Approximate values from a learned model for known or invented materials:

orthorhombic CdH<sub>2</sub>TeBr<sub>2</sub> (No. 36)
functional: ML-r2SCAN+rVV10
energy offset between the first and second valence bands: 0.02 eV

orthorhombic ScCu<sub>5</sub>Zn<sub>7</sub> (No. 44)
functional: ML-r2SCAN
interband part of Im ε(ω) at a photon energy of 5 eV: 6.3

rhombohedral TaHS<sub>2</sub> (No. 160)
functional: ML-r2SCAN
electronic band gap at the r2SCAN level without SOC: 2.2 eV

trigonal ordered Cd<sub>0.2</sub>Zn<sub>0.8</sub>Te (No. 156)
functional: ML-r2SCAN+rVV10 and r2SCAN
peak electromechanical coupling k² of the shear thickness mode: 0 %